Surrogate-model predictions

When YRh2(100) on top of NdRhO3(100) is calculated with ML-r²SCAN+rVV10 (remark: this method failed a lab check: work of separation), the work of separation W_sep is 3.63 J m⁻².
When TaC(100) on top of CoGe2(110) is calculated with ML-r²SCAN+rVV10, the work of separation W_sep is 2.35 J m⁻².
We ran ML-r²SCAN+rVV10 on P63/mmc Pt2B(0001) on Pa-3 PdAs2(111) and found that its work of separation W_sep is 2.39 J m⁻².
When NdZn(111) on top of Na3As(0001) is calculated with ML-r²SCAN+rVV10 (remark: this method failed a lab check: work of separation), the work of separation W_sep is 1.31 J m⁻².
When ErMg(111) on top of PrMg2(111) is calculated with ML-r²SCAN+rVV10, the work of separation W_sep is 1.98 J m⁻².
When Pd2B(110) on top of SnO2(110) is calculated with ML-r²SCAN+rVV10 (remark: this method failed a lab check: work of separation), the work of separation W_sep is 1.44 J m⁻².
When Pm-3m PaIr3(111) on P-6m2 WC(10-11) is calculated with ML-r²SCAN+rVV10, the work of separation W_sep is 4.36 J m⁻².
When I4/mcm V5Si3(100) on Fm-3m TiN(100) is calculated with ML-r²SCAN+rVV10, the work of separation W_sep is 2.73 J m⁻².